Values estimated by a neural network for real and hypothetical materials (not calculations).

Pt5SrAs2 (Immm) by ML-r²SCAN -> bulk modulus B 149 GPa
Ni4Y2CaBaGe8 (Amm2) by ML-r²SCAN -> estimated E_gap 0.00 eV
Ca65Mg35 glass by ML-r²SCAN (remark: a learned potential made the glass) -> density (d) 2.05 g/cm^3
K3Sb (Fm-3m), Se on Sb's site, in the growth that favours it most by ML-r2SCAN+rVV10 with HSE06 band edges (remark: further charges may be stable) -> formation energy ΔE_f with the Fermi level at the center of the bandgap 0.23 eV
TaN(100)/1L-GaS junction by ML-r2SCAN+rVV10 with HSE06 band edges (remark: this method failed a lab check) -> n-type SBH 0.68 eV
Ru(0001)/Li2O(111) (antifluorite structure) interface by ML-r2SCAN+rVV10 with HSE06 band edges -> n-type SBH 5.19 eV
HfLaSbO6 (C2) by ML-HSE06 -> estimated E_gap 5.13 eV
amorphous Si56Sr44 oxynitride with 26% N by an ML model of a learned potential -> mass per unit volume 3.57 g/cm^3
SrMgGe3 (150) (Cmcm) by ML-r²SCAN -> work function φ 3.62 eV
TaCo2O3 (P21/m) by ML-r2SCAN+rVV10 -> bulk modulus B 110 GPa
YKFr2I6 (Fm-3m) by ML-HSE06 -> estimated E_gap 4.36 eV
Co(Tl) alloy at 650 K by ML-r²SCAN -> Gibbs energy of GB segregation -0.92 eV
CoIrZn6 (Pmm2) by ML-r²SCAN -> ΔE_f -0.13 eV/atom
scandium molybdate (Pbcn), Mg substitutional on Sc by ML-r2SCAN with HSE06 band edges (remark: further charges may be stable) -> (-/0) CTL above the VBM 1.25 eV
I41/a CaWO4(001) on Cc Cu2SiS3(010) by ML-r2SCAN+rVV10 with HSE06 band edges -> VBM of CaWO4 relative to Cu2SiS3 -3.57 eV
Gd3YO6 (R-3) by ML-HSE06 -> low-frequency dielectric constant 13.4